compound & space group & theory & result \\
\hline
F-43m AlAs(110) covered by P4_2/mnm Bi2MgO6(101) & - & ML-r²SCAN+rVV10 & potential step due to the interface dipole 1.26 eV \\
Ta2WMo2Si3 & #72 & ML-r2SCAN & single-crystal elastic constant C12 171 GPa \\
Cu2CdSiSe2S2 & #5 & ML-r2SCAN & average acoustic velocity 2.69 km s⁻¹ \\
Cs2Fe2NpSe6 & #163 & ML-r²SCAN+rVV10 & E_coh 4.06 eV atom⁻¹ \\